HfTiSi [P-62m], neutral Si vacancy, Si-rich
functional: ML-r2SCAN meta-GGA
formation energy: 4.0 eV

ordered SrTe0.5Se0.5 [Fd-3m], neutral vacancy on the selenium sublattice, Se-rich
functional: ML-r2SCAN+rVV10
formation energy: 5.3 eV